{"compound": "Ru4CaZr4", "space_group": "I4/m", "system": "neutral V_Ru, Ru-rich", "method": "ML-r2SCAN", "defect formation energy [eV]": 1.80}
{"compound": "Bi5PbNaO9", "space_group": "P21/c", "system": "Tl_Pb", "method": "ML-HSE06", "remark": "further charges may be stable", "(-/0) thermodynamic transition level above the valence band edge [eV]": 1.06}
{"compound": "amorphous Te46Ge33Sb13Ga8", "method": "ML-HSE06", "remark": "a learned potential made the glass", "estimated band gap excluding tail states [eV]": 1.28}
{"compound": "Zr2NbTe6", "space_group": "C2/m", "system": "(10-1) surface", "method": "ML-r2SCAN+rVV10", "workfunction [eV]": 4.87}
{"compound": "CaZrO3 (001)/CuInSe2 (101) heterostructure", "method": "ML-r2SCAN+rVV10 with HSE06 band edges", "valence-band edge of CaZrO3 above that of CuInSe2 [eV]": -2.67}
{"compound": "RuAl/CdS (0001) contact", "method": "ML-r2SCAN", "specific interface energy γi [J/m2]": 0.71}
{"compound": "Y8Te3", "space_group": "R-3m", "method": "ML-r2SCAN+D4", "bulk modulus B [GPa]": 53}
{"compound": "SmCs3Sb2", "space_group": "Ibam", "method": "ML-HSE06", "remark": "4f levels left out", "estimated VBM–CBM gap [eV]": 1.37}
{"compound": "AgYSrS3", "space_group": "P21/m", "method": "ML-r2SCAN+rVV10", "valence-band hole effective mass [m_0]": 0.96}
{"compound": "NbS2/single-layer ZrS2 contact", "method": "ML-r2SCAN+rVV10", "unrelaxed W_sep [J/m2]": 0.26}
{"compound": "In7LaSe20 (0 2 1)", "space_group": "Cm", "method": "ML-r2SCAN+rVV10", "specific surface energy [J/m2]": 0.26}
{"compound": "PbSe (111) deposited on GeS (100)", "method": "ML-r2SCAN+rVV10", "remark": "this method failed a lab check", "ideal work of separation [J/m2]": 0.29}
{"compound": "Ba3(AlO3)P", "space_group": "P63/mmc", "system": "K on Ba's site", "method": "ML-HSE06", "remark": "further charges may be stable", "(-/0) thermodynamic transition level above the valence band edge [eV]": 0.11}
{"compound": "interface of GaAsP (P content 68.75%) with In0.25Al0.75As0.625Sb0.375, strained to GaSb (001)", "method": "ML-HSE06 + spin-orbit coupling", "remark": "this method failed a lab check", "valence-band edge of GaAs0.3125P0.6875 above that of In0.25Al0.75As0.625Sb0.375 [eV]": 0.18}
{"compound": "amorphous Si0.94Ba0.06O0.99N0.63", "method": "ML-r2SCAN+rVV10", "remark": "a learned potential made the glass", "modulus of elasticity [GPa]": 119}
{"compound": "Sn", "space_group": "I41/amd", "system": "tellurium dissolved at low concentration", "method": "ML-r2SCAN", "solution energy relative to the elemental solute [eV]": -0.13}